Approximate values from a learned model for known or invented materials (not first-principles results):

ML-r2SCAN and r2SCAN+rVV10 run on Sn₂Sr₅P₆ (Pbam, No. 55) finished: electronic permittivity = 8.5
ML-r2SCAN run on Fe₂SrS₄ (I422, No. 97) finished: electronic permittivity by r2SCAN = 6.72
ML-HSE06 run on BaCa2Zr2H14 (I4/mmm) finished: electronic permittivity = 4.86
ML-r2SCAN+U and HSE06 run on Tc₃Mn₄GeP₈S₃₂ (P2₁/m, No. 11) finished: electronic permittivity = 6.03